# Estimates from a network trained on simulations for possibly hypothetical materials

According to ML-r²SCAN, Ag3Ni2Sr [P6/mmm, no. 191] has a small-sphere absorption in water over the 700–1350 nm range of 6.6 μm²/μm³.
According to ML-r²SCAN, Ba5Ge6Ti [Immm, no. 71] has a small-sphere absorption in water over the 700–1350 nm range of 5.8 μm²/μm³.
According to ML-r²SCAN, Sr4La20Ti2Zn3 [Pmmm] has a small-sphere absorption in water over the 700–1350 nm range of 4.1 μm²/μm³.
At the ML-r²SCAN level, AuCa6Ga5 [Cmmm, no. 65] shows a small-sphere absorption in water over the 700–1350 nm range of 4.8 μm²/μm³.
At the ML-r²SCAN level, N5Rh3Sr4 [C2/m, no. 12] shows a small-sphere absorption in water over the 700–1350 nm range of 8.5 μm²/μm³.
According to ML-r²SCAN, Ni8SbSi2 [C2/m, no. 12] has a small-sphere absorption in water over the 700–1350 nm range of 5.6 μm²/μm³.
According to ML-r²SCAN, Mg17Sr2 [R-3m, no. 166] has a small-sphere absorption in water over the 700–1350 nm range of 2.4 μm²/μm³.
According to ML-r²SCAN, GaRuSc2 [P4/mmm, no. 123] has a small-sphere absorption in water over the 700–1350 nm range of 5.2 μm²/μm³.
At the ML-r²SCAN level, Ba4Au3Si5 [P-6m2] shows a small-sphere absorption in water over the 700–1350 nm range of 6.3 μm²/μm³.
According to ML-r²SCAN, Au7Ba5Ga3GeIn8 [P3m1, no. 156] has a small-sphere absorption in water over the 700–1350 nm range of 5.2 μm²/μm³.
According to ML-r²SCAN, Ni3Rh5 [C2/c, no. 15] has a small-sphere absorption in water over the 700–1350 nm range of 2.0 μm²/μm³.
At the ML-r²SCAN level, Ga4Pd3Zr2 [Cmce, no. 64] shows a small-sphere absorption in water over the 700–1350 nm range of 5.1 μm²/μm³.
According to ML-r²SCAN, Fe2Mo2NiRu2W [Pmm2, no. 25] has a small-sphere absorption in water over the 700–1350 nm range of 3.0 μm²/μm³.
At the ML-r²SCAN level, Nb3Te6Zn2Zr [C2/m, no. 12] shows a small-sphere absorption in water over the 700–1350 nm range of 4.5 μm²/μm³.
At the ML-r²SCAN level, Au5Rh [C2/m, no. 12] shows a small-sphere absorption in water over the 700–1350 nm range of 3.9 μm²/μm³.
According to ML-r²SCAN, Y2ZnCr2Pt6 [I-42d] has a small-sphere absorption in water over the 700–1350 nm range of 4.2 μm²/μm³.
According to ML-r²SCAN, La2MnPt3SnTe8 [R3m, no. 160] has a small-sphere absorption in water over the 700–1350 nm range of 4.4 μm²/μm³.
According to ML-r²SCAN, Fe17Pt2 [Fmmm, no. 69] has a small-sphere absorption in water over the 700–1350 nm range of 5.1 μm²/μm³.
At the ML-r2SCAN+rVV10 level, CHgNd3 [Pm-3m, no. 221] shows a small-sphere absorption in water over the 700–1350 nm range of 6.6 μm²/μm³.
At the ML-r²SCAN level, Al10Au2Hf5Ti3 [C2/m, no. 12] shows a small-sphere absorption in water over the 700–1350 nm range of 4.9 μm²/μm³.
According to ML-r²SCAN, CaTi3ZnCu [I4/mmm] has a small-sphere absorption in water over the 700–1350 nm range of 5.2 μm²/μm³.
At the ML-r²SCAN level, MnPdZr2 [P4/mmm, no. 123] shows a small-sphere absorption in water over the 700–1350 nm range of 5.1 μm²/μm³.
At the ML-r²SCAN level, Nb3Pt3Ru4Ti2 [Pm-3m, no. 221] shows a small-sphere absorption in water over the 700–1350 nm range of 4.1 μm²/μm³.
According to ML-r²SCAN, CPtSm3 [Pm-3m, no. 221] has a small-sphere absorption in water over the 700–1350 nm range of 8.3 μm²/μm³.
According to ML-r²SCAN, ScMg4Ag [P4/mmm] has a small-sphere absorption in water over the 700–1350 nm range of 4.0 μm²/μm³.
At the ML-r2SCAN+rVV10 level, Hg2PuF6 [Cmmm] shows a small-sphere absorption in water over the 700–1350 nm range of 2.9 μm²/μm³.
According to ML-r²SCAN, As4Hf3Ti [Pm-3m, no. 221] has a small-sphere absorption in water over the 700–1350 nm range of 8.5 μm²/μm³.
According to ML-r2SCAN+rVV10, InS3Sc6 [P21/m, no. 11] has a small-sphere absorption in water over the 700–1350 nm range of 6.8 μm²/μm³.
At the ML-r²SCAN level, CaPPdPt [Cmmm, no. 65] shows a small-sphere absorption in water over the 700–1350 nm range of 7.6 μm²/μm³.
According to ML-r²SCAN, Ga4Mg3Pd4 [I4/mmm, no. 139] has a small-sphere absorption in water over the 700–1350 nm range of 3.0 μm²/μm³.
At the ML-r²SCAN level, Ca3Er3AlGa6Si [R-3m] shows a small-sphere absorption in water over the 700–1350 nm range of 4.5 μm²/μm³.
At the ML-r²SCAN level, LaHf2Os2 [I4/mmm] shows a small-sphere absorption in water over the 700–1350 nm range of 5.1 μm²/μm³.